These calculated values have been blurred a little, so none is exact

Task: estimate the approximate r2SCAN result for Zn_i(0) in ZrO2 [P42/nmc] (tetragonal) (remark: The r2SCAN search in the smaller supercell gave a path whose top lies 0.3 eV above this path's highest saddle in that same cell; With this defect the whole of the smaller supercell can distort from the tetragonal structure, and fall in r2SCAN by 1.5 eV; The lowest form's or the saddle's largest moves, in the smaller cell and then in HSE06, add up to over 0.8 Å, so HSE06's value is less sure).
Answer: energy barrier for diffusion (excluding formation) (within the (0 0 1) plane) 1.58 eV

Task: estimate the approximate HSE06 result for a single F interstitial and Ge substituting for In on neighbouring sites in bixbyite In2O3 [Ia-3] (remark: Ge_In–F_i can rearrange into a lower defect).
Answer: ε(+1/0) − E_V 1.14 eV

Task: estimate the approximate HSE06 result for Ti(i)(+2) in Sc2O3 [Ia-3] (bixbyite, unpaired electrons: 2).
Answer: diffusion barrier (in all three dimensions) 2.01 eV

Q: What does approximate HSE06 give for the nearest-neighbour configuration of the Cu interstitial and substitutional La on the Al site in α-Al2O3?
A: The fixed-charge binding energy (q = +3) is 0.23 eV.

Task: estimate the approximate HSE06 result for F on O's site next to La on Zr's site in Hf0.5Zr0.5O2 in hafnia's polar orthorhombic form, with Hf and Zr in alternate (001) planes (remark: F_O–La_Zr(-2) has rearranged away from the named sites; the host may rearrange around F_O–La_Zr(-2)).
Answer: binding energy (Fermi level at the conduction band's bottom) 0.01 eV

Q: What does approximate HSE06 give for an empty Y lattice site and a single O vacancy on neighbouring sites in bixbyite Y2O3?
A: The energy gain upon v_O(+2) + v_Y(-3) → v_O–v_Y(-1) is 2.62 eV.

Q: What does approximate r2SCAN give for the Ru interstitial carrying total charge +2 in zircon, ZrSiO4 (remark: At the highest saddle the closed shell isn't the lowest electronic state; If the spin changes on the way, to 2 unpaired electrons, the barrier in r2SCAN could be as low as 1.82 eV; If the spin changes on the way, to 2 unpaired electrons, the barrier in HSE06 could be as low as 1.93 eV)?
A: The migration enthalpy (along [0 0 1]) is 2.05 eV.

Q: What does approximate HSE06 give for the 1NN complex of a single Si vacancy with substitutional B on the Si site in 4H-SiC (remark: B_Si–v_Si can rearrange into a lower defect; v_Si can rearrange into a lower defect)?
A: The fixed-charge binding energy (q = -1) is 0.69 eV.

Task: estimate the approximate HSE06 result for the nearest-neighbour pair of one N atom in place of a host O atom and the N-on-O substitution in InGaZnO4 [P2/m] (an ordered alloy) (remark: N_O–N_O(+4) can rearrange into a lower defect; N_O–N_O(+4) may not be converged; N_O(+4) may not be converged).
Answer: association energy for N_O(0) + N_O(+4) → N_O–N_O(+4) 2.89 eV

Q: What does approximate r2SCAN give for the interstitial Mo atom with charge +3 in ZnO (wurtzite, unpaired electrons: 3) (remark: In r2SCAN a form with the displaced host atom further from the guest, or the host further rearranged, lies up to 0.2 eV below the lowest compact form)?
A: The migration energy (within the (0 0 1) plane) is 0.99 eV.

Task: estimate the approximate HSE06 result for the V_O-H_i pair in rutile SnO2 (remark: the atom fills the vacancy).
Answer: binding energy of the pair in charge state +1 0.43 eV

Q: What does approximate HSE06 give for the C_N substitutional defect next to interstitial H in wurtzite AlN?
A: The fixed-charge binding energy (q = 0) is 2.39 eV.

Task: estimate the approximate HSE06 result for the As_Si-F_i pair in alpha-quartz SiO2 (remark: the host may rearrange around As_Si–F_i(-2); F_i can rearrange into a lower defect).
Answer: equilibrium binding energy at the conduction band's bottom -0.2 eV

Q: What does approximate HSE06 give for the Al_La-O_i complex in A-La2O3?
A: The energy gain upon Al_La(0) + O_i(0) → Al_La–O_i(0) is -0.31 eV.

Task: estimate the approximate HSE06 result for the nearest-neighbour pair of a single Re atom replacing W and substitutional Cl on the Se site in 2H-WSe2 [P63/mmc] (remark: the donor level of Re_W is probably too deep).
Answer: binding energy of the complex formed via Cl_Se(+1) + Re_W(0) → Cl_Se–Re_W(+1) 0.09 eV

Q: What does approximate HSE06 give for a complex of S in place of one C atom and S substituting for C in diamond?
A: The ε(0/-1) referenced to the valence band edge is 3.99 eV.

Task: estimate the approximate HSE06 result for a complex of an Al atom occupying a Si site and substitutional N on the Si sublattice in diamond cubic Si [Fd-3m].
Answer: binding energy (positive if they attract) (Al_Si(-1) + N_Si(+1) → Al_Si–N_Si(0)) 1.62 eV

Task: estimate the approximate HSE06 result for a C_O substitution next to a germanium atom occupying a gallium site in β-Ga2O3 [C2/m].
Answer: binding energy with pair and constituents neutral 1.37 eV

Q: What does approximate HSE06 give for the C_As-Si_As pair in cubic BAs [F-43m]?
A: The binding energy (positive if they attract) (C_As(-1) + Si_As(-1) → C_As–Si_As(-2)) is -0.47 eV.

Task: estimate the approximate HSE06 result for Mg on B's site next to a vacancy of B in hexagonal BN (remark: Mg_B–v_B(+1) can rearrange into a lower defect; Mg_B–v_B(0) can rearrange into a lower defect; Mg_B–v_B(0) has rearranged away from the named sites; Mg_B–v_B can rearrange into a lower defect).
Answer: thermodynamic charge transition level (+1/0) from the valence band 0.42 eV

Task: estimate the approximate HSE06 result for the first-neighbour pair formed by Li on the Ga sublattice and one Si atom in place of a host Ga atom in wurtzite GaN.
Answer: transition level above valence band (+1/0) 0.39 eV

Task: estimate the approximate HSE06 result for Lu replacing a Hf atom paired with substitutional Si on the Hf sublattice in monoclinic HfO2 (remark: some electrons of Lu_Hf–Si_Hf(-3) may be the host's own; some electrons of Si_Hf(-2) may be the host's own).
Answer: binding energy of the pair in charge state -3 -0.19 eV

Task: estimate the approximate HSE06 result for silicon replacing an arsenic atom next to silicon replacing an arsenic atom in zinc-blende GaAs [F-43m].
Answer: (-1/-2) level measured from the valence band maximum 0.22 eV

Q: What does approximate r2SCAN give for substitutional Sn on the Ti sublattice diffusing with a Ti vacancy [-4] in TiO2 (anatase) (remark: The r2SCAN search in 96 sites also met a path whose top is at only about 2.1 eV)?
A: The diffusion barrier (in all three dimensions) is 2.31 eV.